Estimates for ideal, clean interfaces

Calculations on I4/mmm WSi2(001) on Pnma AlO2H(100) with surrogate r2SCAN+rVV10 (remark: this method failed a lab check: work of separation) yield a work of separation W_sep of 0.38 J/m2.